Estimated by a model fitted to DFT

formula, space group, case, method, result
bixbyite indium sesquioxide, -, Hf dopant on an In site next to a S dopant on an O site, surrogate HSE06, "pair binding energy (Hf_In^{•} + S_O^{×} ⇌ (Hf_In–S_O)^{•}, energy cost of separating the pair) -0.27 eV"
zincblende gallium(III) arsenide, -, Si dopant on an As site next to an Y dopant on a Ga site, ML-HSE06, "pair binding energy (Fermi level in the middle of the gap, energy cost of separating the pair) -0.12 eV"
4H-silicon carbide, -, Na dopant on a Si site next to a Zr dopant on a C site, ML-predicted HSE06, "pair binding energy (Na_Si′ + Zr_C^{×} ⇌ (Na_Si–Zr_C)′, energy cost of separating the pair) 2.92 eV"
HfO2, Pca21, vacancy of O next to interstitial Li, surrogate HSE06, "pair binding energy (Vac_O′ + Li_i^{•} ⇌ (Vac_O–Li_i)^{×}, energy cost of separating the pair) 1.08 eV"
diamond (carbon), -, substitutional Be atom next to interstitial O, ML-predicted HSE06, "pair binding energy (Fermi level at the valence band maximum, energy cost of separating the pair) 4.58 eV"
monoclinic zirconium oxide, P21/c, vacant O site next to interstitial Na, ML-HSE06, "pair binding energy (Vac_O^{••} + Na_i^{•} ⇌ (Vac_O–Na_i)^{•••}, energy cost of separating the pair) -0.09 eV"
silicon-I, -, substitutional S atom next to interstitial Fe, ML-estimated HSE06, "pair binding energy (S_Si^{•} + Fe_i^{•} ⇌ (S_Si–Fe_i)^{••}, energy cost of separating the pair) 0.31 eV"
rutile stannic oxide, P42/mnm, Ti dopant on a Sn site next to interstitial Cu, ML-estimated HSE06, "pair binding energy (neutral pair from neutral constituents, energy cost of separating the pair) 0.43 eV"
romarchite (stannous oxide), -, Mn dopant on a Sn site next to a Na dopant on a Sn site, surrogate HSE06, "pair binding energy (Mn_Sn^{×} + Na_Sn′ ⇌ (Mn_Sn–Na_Sn)′, energy cost of separating the pair) 0.12 eV"
ordered Hf0.5Zr0.5O2, Pc, "Y dopant on a Hf site next to interstitial N, an ordered alloy", surrogate HSE06, "pair binding energy (Y_Hf′ + N_i′ ⇌ (Y_Hf–N_i)′′, energy cost of separating the pair) 0.01 eV"
zircon-type ZrSiO4, -, Hf dopant on a Si site next to interstitial Li, ML-predicted HSE06, "pair binding energy (Hf_Si^{×} + Li_i^{•} ⇌ (Hf_Si–Li_i)^{•}, energy cost of separating the pair) 0.14 eV"
2H-molybdenum(IV) sulfide, P63/mmc, Cl dopant on a S site next to a Cu dopant on a Mo site, surrogate HSE06, "pair binding energy (Fermi level in the middle of the gap, energy cost of separating the pair) 1.66 eV"
alpha-gallium(III) nitride, -, Al dopant on a Ga site next to interstitial Co, ML-estimated HSE06, "pair binding energy (Al_Ga^{×} + Co_i^{•} ⇌ (Al_Ga–Co_i)^{•}, energy cost of separating the pair) 0 eV"
diamond-cubic germanium, Fd-3m, substitutional Ga atom next to a substitutional Sr atom, estimated HSE06, "pair binding energy (Ga_Ge′ + Sr_Ge^{•} + h⁺ ⇌ (Ga_Ge–Sr_Ge)^{•}, energy cost of separating the pair) 0.92 eV"
hexagonal boron nitride, -, B on the N site next to interstitial Ni, surrogate HSE06, "pair binding energy (neutral pair from neutral constituents, energy cost of separating the pair) 2.71 eV"
B1 magnesia, -, Al dopant on a Mg site next to a La dopant on a Mg site, estimated HSE06, "pair binding energy (neutral pair from neutral constituents, energy cost of separating the pair) 0.16 eV"
sinoite (disilicon dinitride oxide), -, As dopant on an O site next to a C dopant on an O site, surrogate HSE06, "pair binding energy (As_O^{×} + C_O^{×} ⇌ (As_O–C_O)^{×}, energy cost of separating the pair) 1.35 eV"
CuAu-type In0.5Ga0.5As, -, "Cd dopant on a Ga site next to a Mg dopant on an In site, an ordered alloy", ML-HSE06, "pair binding energy (Cd_Ga′ + Mg_In′ + 2 h⁺ ⇌ (Cd_Ga–Mg_In)^{×}, energy cost of separating the pair) -0.03 eV"
hafnon (hafnium orthosilicate), -, Sb dopant on a Hf site next to interstitial Be, estimated HSE06, "pair binding energy (Sb_Hf′ + Be_i^{••} ⇌ (Sb_Hf–Be_i)^{•}, energy cost of separating the pair) 1.9 eV"
ceria (cerium(IV) oxide), Fm-3m, interstitial C next to interstitial Cr, ML-estimated HSE06, "pair binding energy (C_i^{•} + Cr_i^{•} ⇌ (C_i–Cr_i)^{••}, energy cost of separating the pair) 1.17 eV"
alpha-aluminium oxide, -, Hf dopant on an Al site next to a P dopant on an Al site, surrogate HSE06, "pair binding energy (Hf_Al^{•} + P_Al^{••} ⇌ (Hf_Al–P_Al)^{•••}, energy cost of separating the pair) -0.58 eV"
antiferrodistortive strontium titanium oxide, -, As dopant on a Ti site next to a C dopant on a Sr site, estimated HSE06, "pair binding energy (As_Ti^{•} + C_Sr^{•••} ⇌ (As_Ti–C_Sr)^{••••}, energy cost of separating the pair) 0.35 eV"
alpha-quartz germanium oxide, P3121, Ag dopant on a Ge site next to a Mg dopant on a Ge site, surrogate HSE06, "pair binding energy (Ag_Ge′′′ + Mg_Ge′′ ⇌ (Ag_Ge–Mg_Ge)′′′′′, energy cost of separating the pair) -2.69 eV"
zinc-blende InP, F-43m, O on P's site next to interstitial Be, surrogate HSE06, "pair binding energy (O_P^{×} + Be_i^{••} + e⁻ ⇌ (O_P–Be_i)^{•}, energy cost of separating the pair) 1.34 eV"